Estimates, from a fitted model

Columns: ML-estimated band gap [electron volts]; ML-estimated rigidity [GPa]
CdTe4Zn3, 2.00 20.4
BiCaFO2, 3.52 29.2
CuGaOS, 2.22 36.3
C2/m Al1.966Sn0.034O3, 7.14 121
Sn0.15Hf0.85Se2, 1.00 22.6
PbPd6Se10, 0.47 21.1
CuK2PbS4, 1.38 11.9
C2/c Mg2Te2.8Se0.2S8, 1.81 13.6
Cmcm CaCoSO, 1.59 33.9
Sn0.4Ge0.6S2, 3.06 13.4
F2GeNa2O6Se2, 4.88 23.5
H2PRbS3, 4.06 5.7
Co0.94Cd0.06I2O6, 3.50 18.4
Ba1.7Mg0.3LiSiI3N2, 3.57 16.7
P212121 CuK2Se8Si3, 2.12 10.5
BrLaSe, 2.88 20.9
Na2CuSbS2.85Se0.15, 1.75 14.0
Li2MgSi, 0.96 35.5
titanium triselenide, 0.53 22.9
Y0.9504La0.0096FeO3, 2.10 84
I8LiRb4Y, 4.11 6.1
DyEuNaSe3, 2.03 24.7
Br6CoCsK3, 3.28 6.6
BiI0.42Sb0.58O4, 3.11 36.6